Estimates from a network trained on simulations for known or invented materials (not first-principles results)

ML-r²SCAN+rVV10 run on Rb2CuBi [Cmcm] finished: rigidity modulus = 7 GPa
ML-HSE06 + SOC run on In₀.₄₃₇₅Ga₀.₅₆₂₅As/In₀.₃₇₅Al₀.₂₅Ga₀.₃₇₅As heterostructure (substrate: In₀.₇₅Al₀.₂₅As(001)) (remark: this method failed a lab check) finished: valence band offset ΔEv (positive if lower in the second layer) = 0.1 eV
an ML model of a dielectric-dependent hybrid + SOC run on β-Al₁.₂₅In₀.₅Ga₀.₂₅O₃/β-Al₀.₅Ga₁.₅O₃ heterostructure (substrate: β-Al₀.₇₅In₀.₅Ga₀.₇₅O₃(001)) (remark: this method failed a lab check) finished: valence band offset ΔEv (positive if lower in the second layer) = -0.2 eV
ML-r²SCAN+rVV10 with HSE06 band edges run on stannite-type Cu₂MgSnSe₄, aluminum substitutional on tin, in the growth that favours it most (remark: further charges may be stable) finished: ΔHf (EF = E_VBM + Eg/2) = 0.4 eV
ML-HSE run on SrAu2F12 [P-4m2] finished: predicted band gap = 3.9 eV
ML-r²SCAN+rVV10 with HSE06 band edges run on P63/mmc MoS2(0001) on R-3m RbLuO2(0001) finished: valence band offset ΔEv (positive if lower in the substrate) = -0.4 eV
ML-r²SCAN+rVV10 run on K₂Tl₂In₃IBr₈ [C2/m] finished: predicted band gap = 2.5 eV
ML-r²SCAN+U run on Zn4CoTaO8 [Cmmm] finished: enthalpy of formation = -1.9 eV per atom
ML-r²SCAN run on La on GaAs(110) finished: energy per unit interface area = -3.6 J/m2
ML-r²SCAN+rVV10 with HSE06 band edges run on P-4m2 Ga2AsP(100) [zincblende (110)] on P-43m Cu3NbSe4(110) finished: valence band offset ΔEv (positive if lower in the substrate) = 0.4 eV
ML-r²SCAN+rVV10 with HSE06 band edges run on rhombohedral MnTiO₃(011̄2)/tetragonal SrWO₄(001) heterojunction finished: valence band offset ΔEv (positive if lower in the substrate) = 2.6 eV
ML-r²SCAN+rVV10 with HSE06 band edges run on cubic SrTiO₃(100)/B1 KF(100) heterojunction finished: valence band offset ΔEv (positive if lower in the substrate) = 3.0 eV
ML-r²SCAN run on MgRh₆Ge₄ [P6̄m2] finished: ρ(300 K) = 37 micro-ohm cm
ML-r²SCAN run on ScMgRhIn [F4̄3m] finished: plasma frequency ωp = 5.3 eV
ML-r²SCAN run on Al₁₈Ga₁₂Cu₃Pd₂Rh₂₅ [P4/mmm] finished: rigidity modulus = 84 GPa
ML-r²SCAN with hybrid band edges run on amorphous Y₀.₇La₀.₃O₀.₉₁N₀.₃₉ in contact with 1L WS₂ (remark: a learned potential made the glass; this method failed a lab check) finished: conduction band offset ΔEc (positive if lower in the semiconductor) = 2.3 eV
ML-r²SCAN+U run on AlV₃O₆ [C2] finished: rigidity modulus = 91 GPa
ML-HSE run on AgMg₂AlTe₄ [I4̄2m], silver on the magnesium site (remark: further charges may be stable) finished: trap level Et − Ev (0/1−) = 0.5 eV
ML-r²SCAN run on amorphous Hf₀.₉₃P₀.₀₇O₁.₅₈N₀.₃ (remark: a learned potential made the glass) finished: static relative permittivity = 20
an ML model of the study of adsorption in HSE06 (starting from r²SCAN's structures) run on (011) Ti₅NbSi₂S₄ surface [P1] finished: HSE06-calculated hydrogen adsorption energy ΔE_H = -0.7 eV
ML-r²SCAN with HSE06 band edges run on TaRh₃ contact on Cd₂SeTe(110) (remark: this method failed a lab check) finished: n-type Schottky barrier = -0.1 eV
ML-r²SCAN run on CuGeAsS [R3m] finished: mh* = 0.5 m₀
ML-r²SCAN+rVV10 run on amorphous Mo62Si38 oxide (remark: a learned potential made the glass) finished: mass density = 3.7 g/cm^3
ML-r²SCAN run on GaInO₃ [P6₃/mmc] finished: ε_inf = 4.1